Surrogate-model predictions

Crystal  Theory  Remark  Work of separation [J/m²]
Re(0001)/HfSi₂(111) interface  ML-r²SCAN+rVV10  this method has passed no lab check, and failed one on pairs that react  4.2
Fm-3m Cu(100) on Pm-3m ScPt3(100)  ML-r²SCAN+rVV10  -  3.6
c-BN(100) with a cubic ScSb(100) overlayer  ML-r²SCAN+rVV10  this method failed a lab check: work of separation  1.2
δ-ZnCl₂(010) with a monoclinic Ga₂O₃(100) overlayer  ML-r²SCAN+rVV10  -  0.6
tetragonal K₂UO₄(001) with a tetragonal SrTiN₂(001) overlayer  ML-r²SCAN+rVV10  -  0.6
Zn(0001)/SrMoO₃(110) interface  ML-r²SCAN+rVV10  this method has passed no lab check, and failed one on pairs that react  0.9
tetragonal ZrO₂(001) with a fcc Au(100) overlayer  ML-r²SCAN+rVV10  this method failed a lab check: work of separation  0.7
cubic YIr₂(110) with a tetragonal MnPd(110) overlayer  ML-r²SCAN+rVV10  -  3.6